Neural-network predictions for known or invented materials (not simulated directly)

With ML-r²SCAN+U, we obtain for SrV4O10 in Cm, no. 8 (remark: without LO-TO splitting) a highest Γ-point phonon frequency of 970 cm^-1.

Calculations on Mg2In9Bi in P4/mmm with ML-r2SCAN meta-GGA (remark: without LO-TO splitting) yield a highest Γ-point phonon frequency of 190 cm^-1.

Calculations on ZnSnTe2 in P3m1, no. 156 with ML-r2SCAN meta-GGA (remark: without LO-TO splitting) yield a highest Γ-point phonon frequency of 170 cm^-1.

With ML-r²SCAN+rVV10, we obtain for KAl(NH2)4 in P4/n, no. 85 (remark: without LO-TO splitting) a highest Γ-point phonon frequency of 3710 cm^-1.

With ML-r²SCAN+U, we obtain for Zr4Mn3Si4Mo5Pd3O34 in C2/m, no. 12 (remark: without LO-TO splitting) a highest Γ-point phonon frequency of 1031 cm^-1.

Calculations on Ba2FeSe3 in Pnma with ML-r²SCAN+rVV10 (remark: without LO-TO splitting) yield a highest Γ-point phonon frequency of 239 cm^-1.

Calculations on Al9O14 in P-3m1, no. 164 with ML-r2SCAN meta-GGA (remark: without LO-TO splitting) yield a highest Γ-point phonon frequency of 927 cm^-1.

With ML-r2SCAN meta-GGA, we obtain for MgMnBi4S8 in R3m, no. 160 (remark: without LO-TO splitting) a highest Γ-point phonon frequency of 324 cm^-1.